Estimated by a model fitted to DFT

According to ML-estimated HSE06, a complex of Ta replacing a W atom and a Be_i interstitial in 2H-WS2 has a binding energy (positive if they attract) (Fermi level at mid-gap) of 1.09 eV.
According to surrogate HSE06, the nearest-neighbour pair of Lu substituting for Ga and the Mn_i defect in wurtzite GaN has a binding energy of the pair in charge state +2 of 0.25 eV.
At the ML-HSE06 level, the Br-on-Si substitution paired with Au at a site normally held by Si at nearest-neighbour distance in 4H-SiC (space group P63mc) shows a binding energy (positive if they attract) (between neutral defects) of 2.98 eV.
At the estimated HSE06 level, the Y_B substitutional defect next to a single P atom replacing B in hexagonal BN shows a binding energy (positive if they attract) (Fermi level at mid-gap) of 0.71 eV.
According to surrogate HSE06, a Na interstitial beside Mg substituting for C in diamond has a binding energy (positive if they attract) (between neutral defects) of 5.96 eV.
According to ML-estimated HSE06, Te on O's site next to interstitial Co in monoclinic HfO2 has an energy lowering upon pairing, Te_O(+6) + Co_i(+2) → Te_O–Co_i(+8) of -2.04 eV.
According to ML-predicted HSE06, P on O's site next to interstitial H in θ-Al2O3 has a defect-pair binding energy for P_O(+3) + H_i(+1) → P_O–H_i(+4) of -1.03 eV.
According to estimated HSE06, Hf at a site normally held by Si with the Ca_Si substitutional defect as its nearest neighbour in β-Si3N4 has a stabilization energy of the pair in Ca_Si(+1) + Hf_Si(0) → Ca_Si–Hf_Si(+1) of 0.47 eV.
According to estimated HSE06, C on S's site next to interstitial Mn in 2H-MoS2 (space group P63/mmc) has a binding energy (positive if they attract) (between neutral defects) of 2.82 eV.
At the ML-estimated HSE06 level, a complex of C replacing an As atom and F in place of one As atom in zinc-blende GaAs (space group F-43m) shows a binding energy of the complex formed via C_As(-1) + F_As(0) → C_As–F_As(-1) of 0.22 eV.
According to surrogate HSE06, the P_O-Sn_Si complex in low quartz (SiO2) has a pair binding energy at total charge +3 of 2.89 eV.
At the ML-HSE06 level, a nearest-neighbor pair of a C interstitial and Ba at a Si site in diamond cubic Si (space group Fd-3m) shows a charge-conserving binding energy for Ba_Si(-1) + C_i(0) → Ba_Si–C_i(-1) of 1.55 eV.
At the estimated HSE06 level, a complex of Mo at a W site and a Sc_W substitution in 2H-WSe2 (space group P63/mmc) shows a binding energy for all-neutral constituents of 0.02 eV.
According to estimated HSE06, the C_Ga-Zr_Ga pair in β-Ga2O3 has a binding energy, neutral complex from neutral partners of 0.48 eV.
According to ML-estimated HSE06, Ca on In's site next to Sn on In's site in bixbyite In2O3 has a defect-pair binding energy for Ca_In(0) + Sn_In(+1) → Ca_In–Sn_In(+1) of 0.22 eV.
According to estimated HSE06, a Mn_Y substitution beside Ca on the Y site in bixbyite Y2O3 has an energy released by the reaction Ca_Y(-1) + Mn_Y(0) → Ca_Y–Mn_Y(-1) of 0.24 eV.